Approximate values: calculated results with some random noise added.

With approximate HSE06, the migration barrier within the (0 0 1) plane for vacancy-assisted diffusion of substitutional hafnium on gallium sites in wurtzite GaN (q = -2) is 2.8 eV.
The approximate r2SCAN (VASP, relaxed) data give the segregation energy with respect to a bulk site for Ga substituting for Si in plane 3 (site 1, 4 Si neighbors) at the a-Ti0.50Si0.50/Si interface, sample 1 as -1.16 eV.
The entry for a sulfur-for-oxygen substitution adjacent to a sodium-for-zinc substitution (S_O–Na_Zn) in zincite (ZnO) (remark: Na_Zn–S_O(+5) can rearrange into a lower defect; the host may rearrange around Na_Zn–S_O(+5); Na_Zn–S_O(+5) may not be converged) records the approximate PBE0 (3+/5+) CTL above the VBM as about 1.17 eV.
The approximate HSE06 functional places the migration energy along [0 1 0] for diffusion of interstitial helium in orthorhombic YF3 (q = 0) at 0.2 eV.
Using approximate r2SCAN+rVV10 with HSE06 band edges, we find that the CBM of IrP3 relative to BaCu2O2 for Im-3 IrP3(100) on I41/amd BaCu2O2(001) is -0.63 eV.
Property: ΔE relative to the closest pair (lowest found, q = +2, d = 4.45 Å); system: a tantalum-for-hafnium substitution adjacent to a fluorine-for-oxygen substitution (Ta_Hf–F_O) in ordered Hf0.5Zr0.5O2 (Pc, ordered alloy); approximate r²SCAN value: about -0.2 eV.
Entry for the In0.375Ga0.625As0.5625Sb0.4375/InAs heterojunction on a (001) InAs substrate: approximate HSE06+SOC VBM of In0.375Ga0.625As0.5625Sb0.4375 relative to InAs = about 0.5 eV.
The value we adopt for the approximate r²SCAN pairing energy (C_O^{0} + H_i^{+} ⇌ (C_O–H_i)^{+}, positive means attraction) of a hydrogen interstitial defect adjacent to a carbon-for-oxygen substitution (H_i–C_O) in monoclinic ZrO2 (P21/c) is 2.0 eV.
[approximate HSE06] The pairing energy (neutral pair from neutral constituents, positive means attraction) for a phosphorus monovacancy adjacent to a silicon-for-gallium substitution (V_P–Si_Ga) in cubic GaP (remark: Si_Ga–v_P can rearrange into a lower defect; v_P can rearrange into a lower defect) is 1.82 eV.
Here the pairing energy (W_Hf^{-} + H_i^{-} ⇌ (W_Hf–H_i)^{2-}, positive means attraction) for a hydrogen interstitial defect adjacent to a tungsten-for-hafnium substitution (H_i–W_Hf) in ordered Hf0.5Zr0.5O2 (Pc, ordered alloy) is given by approximate r²SCAN as about 0.73 eV.
The metastable (-/0) CTL above the VBM that approximate r²SCAN assigns to a hydrogen interstitial defect (H_i) in θ-Al2O3 (C2/m) is 3.08 eV.
The approximate r²SCAN (0/+) CTL above the VBM for a hydrogen interstitial defect adjacent to a magnesium-for-scandium substitution (H_i–Mg_Sc) in cubic Sc2O3 (Ia-3) is -0.23 eV.
The segregation energy from bulk Si that approximate r²SCAN assigns to Zn in place of Ge or Si at the interface of Si0.5Ge0.5 on Si(111) (1.95×10¹⁴ per cm²) (remark: the alloy is an ordered stand-in) is about -0.5 eV.
For Li migration by the interstitial mechanism in AlN (P63mc, wurtzite, charge +1), the approximate r²SCAN upper-bound estimate of the three-dimensional migration energy barrier is about 2.02 eV.
